# Estimates from a network trained on simulations (not simulated directly)

## β-Ga2O3/β-AlGaO3 interface, (010) orientation, at the in-plane lattice constant of β-Al1.25Ga0.75O3
an ML model of a dielectric-dependent hybrid + spin-orbit coupling results
remark: this method failed a lab check
VBO (β-Ga2O3 − β-AlGaO3): 0.02 eV

## amorphous Si19.7B14.6Sr2.2O63.5
ML-r²SCAN results
remark: a learned potential made the glass
DC dielectric constant: 4.31

## In4MgCa3 (space group P-3)
ML-r²SCAN results
estimated VBM–CBM gap: 0.00 eV

## Ba0.5Sr0.5HfO3/BaTiO3 interface, (001) orientation, at the in-plane lattice constant of BaSnO3
an ML model of a dielectric-dependent hybrid + spin-orbit coupling results
remark: this method failed a lab check
VBO (Ba0.5Sr0.5HfO3 − BaTiO3): -0.79 eV